CsLi₆(BO₃)₂F (Pnma) by ML-r²SCAN => zero point energy 88 meV/atom
Rb₃OH (P6₃/mmc) by ML-r2SCAN+rVV10 => zero point energy 38 meV/atom
SrTa₆Ti₂Cd₃O₂₃ (P6₃/m) by ML-r²SCAN => zero point energy 66 meV/atom
KFe₃O₃ (C2/m) by ML-r²SCAN => zero point energy 51 meV/atom
TaMn₇Nb₇VO₃₂ (P-1) by ML-r²SCAN => zero point energy 69 meV/atom
Ag3RuCl6 (C2/m) by ML-r2SCAN+rVV10 => zero point energy 28 meV/atom
Tl₂Ca₃O₆ (Pbam) by ML-r²SCAN => zero point energy 50 meV/atom
Ac₃Bi₅O₁₂ (I-43m) by ML-r²SCAN => zero point energy 49 meV/atom
EuLa₂O₄Cl (P4/mmm) by ML-r²SCAN => zero point energy 45 meV/atom
Ba2CdTe3 (P-3m1) by ML-r2SCAN+rVV10 => zero point energy 15 meV/atom
La2Zr2O5Te2 (I4/mmm) by ML-r2SCAN+rVV10 => zero point energy 48 meV/atom
Li₃UO₄ (I4/mmm) by ML-r2SCAN+U => zero point energy 58 meV/atom
CaPdSn₄O₁₀ (P4/ncc) by ML-r2SCAN+U => zero point energy 66 meV/atom
Ba3Zr2AlNi2Ir (Pnma) by ML-r²SCAN => zero point energy 23 meV/atom
VCr₂Cd₃F₁₈ (P-1) by ML-r²SCAN => zero point energy 54 meV/atom
Mg₂UMoO₆ (R3) by ML-r2SCAN+U => zero point energy 65 meV/atom